Estimates for ideal, clean interfaces

ML-estimated r²SCAN+rVV10 gives the hexagonal NbAu2(11-20)/hexagonal cadmium(0001) interface a work of interfacial separation of 2.27 J/m^2.

ML-estimated r²SCAN+rVV10 gives the orthorhombic zirconium monosilicide (010)/cubic ZrMo2(100) interface a work of interfacial separation of 4.23 J/m^2.

ML-estimated r²SCAN+rVV10 predicts that the half-Heusler yttrium platinum antimonide (110)/trigonal bismuth phosphate (10-10) interface has a work of interfacial separation of 1.59 J/m^2.

ML-estimated r²SCAN+rVV10 predicts that the bcc sodium(110)/hexagonal praseodymium(0001) interface has a work of interfacial separation of 0.8 J/m^2.

ML-estimated r²SCAN+rVV10 gives the orthorhombic GeAsSe(001)/cubic praseodymium nitride (100) interface a work of interfacial separation of 0.53 J/m^2.

ML-estimated r²SCAN+rVV10 gives the delafossite PtCoO2(01-12)/α-Ti3SiC2(0001) interface a work of interfacial separation of 4.91 J/m^2.

ML-estimated r²SCAN+rVV10 predicts that the orthorhombic platinum monogermanide (001)/monoclinic Hf2Te(001) interface has a work of interfacial separation of 1.56 J/m^2.

ML-estimated r²SCAN+rVV10 predicts that the hexagonal SrCuAs(0001)/cubic strontium fluoride (111) interface has a work of interfacial separation of 0.54 J/m^2.

ML-estimated r²SCAN+rVV10 predicts that the tetragonal lanthanum copper oxysulfide (001)/trigonal magnesium bromide (0001) interface has a work of interfacial separation of 0.33 J/m^2.

ML-estimated r²SCAN+rVV10 predicts that P4/nmm ZrSiSe(001) on P41212 SiO2(001) (remark: this method failed a lab check: work of separation) has a work of interfacial separation of 0.98 J/m^2.

ML-estimated r²SCAN+rVV10 predicts that the tetragonal Sr4P2O(101)/orthorhombic Ag2BaSnSe4(010) interface has a work of interfacial separation of 0.65 J/m^2.

ML-estimated r²SCAN+rVV10 gives the orthorhombic SrSn(001)/orthorhombic Ba2ZnAs2(010) interface (remark: this method failed a lab check: work of separation) a work of interfacial separation of 0.65 J/m^2.